According to ML-DFT-r2SCAN, Gd2GeMoO8 (I-4) has a rigidity modulus of 46.3 GPa.
According to ML-DFT-r2SCAN, a (10-17)-oriented surface of HfTi4Mn2 (R-3m) has a vacuum work function of 3.73 eV.
According to ML-HSE06 + SOC, the GeSn (6.25% Sn)/silicon heterojunction, coherently strained to (110)-oriented Si0.25Ge0.75 (remark: this method failed a lab check) has an Ev(first layer) - Ev(second layer) of 0.85 eV.
According to ML-DFT-r2SCAN, a-Zr0.57La0.27Hf0.13Si0.03O1.86 (remark: a learned potential made the glass) has an ε(0) of 23.2.
At the ML-HSE06 + SOC level, the InGaAs (31.25% In)/zinc telluride heterojunction, coherently strained to (001)-oriented InP (remark: this method failed a lab check) shows an Ec(second layer) - Ec(first layer) of 1.35 eV.
At the ML-RPBE level, the (110) surface of Sc2BC2 (I4/mmm) shows an adsorption energy of atomic oxygen at the GGA-RPBE level of -1.03 eV.
At the ML-r2SCAN+rVV10 with HSE06 band edges level, a substitutional silver impurity at the tin site in ZrSnF6 (P2/c) (under the most favorable growth conditions for the defect) (remark: further charges may be stable) shows a ΔHf (EF = E_VBM + Eg/2) of 0.44 eV.
According to ML-r2SCAN with hybrid band edges, a germanium channel with an a-Y0.6Nb0.4O1.16N0.5 dielectric (remark: a learned potential made the glass; this method failed a lab check) has a conduction-edge offset (insulator relative to the semiconductor) of 1.47 eV.
At the ML-DFT-HSE06 level, a-Se0.53Ge0.33S0.08As0.06 (remark: a learned potential made the glass) shows a predicted electronic band gap ignoring tail states of 2.16 eV.
According to ML-r2SCAN with HSE06 band edges, interstitial O in MgZnMo3O8 (P63mc) (remark: further charges may be stable) has an E(0/+) - E_VBM of 0.94 eV.
At the ML-r2SCAN with HSE06 band edges level, an YCu2/Cd2SeTe(110) Schottky junction (remark: this method failed a lab check) shows an electron injection barrier of -0.32 eV.
According to ML-r2SCAN+U, a (100)-oriented surface of ScCuO3 (Cmc2_1) has an E_surf of 1.01 J m⁻².
At the ML-DFT-r2SCAN level, a neutral vanadium vacancy in DyV2Ge2 (I4/mmm) (μ_V at the V-rich limit) shows an E_f of 2.08 eV.
At the ML-r2SCAN+rVV10 level, Ni(111) on W2B(101) (CuAl2 structure) (remark: this method failed a lab check) shows an interface separation energy of 4.98 J m⁻².
According to ML-r2SCAN+rVV10 with HSE06 band edges, Pnma IrSi(101) on Pm-3m CsHgF3(100) (remark: this method failed a lab check) has an electron injection barrier of 0.11 eV.
According to ML-DFT-r2SCAN, Ti18Mo6N23 (Pmmm) has a formation enthalpy of -1.57 eV per atom.